Within ML-r²SCAN, IrCuAu (P4/nmm) is found to have a mean interband ε2 from 800 to 2500 nm of 62.9.

MnN2Se2 (C2/m) was studied in ML-r2SCAN+rVV10, where its mean interband ε2 from 800 to 2500 nm equals 9.2.

Within ML-r²SCAN, Zr₆IrSn₂ (P6̄2m, #189) is found to have a mean interband ε2 from 800 to 2500 nm of 30.0.

Within ML-r²SCAN, Pt₃Pd₄Pb (R3̄m, #166) is found to have a mean interband ε2 from 800 to 2500 nm of 59.8.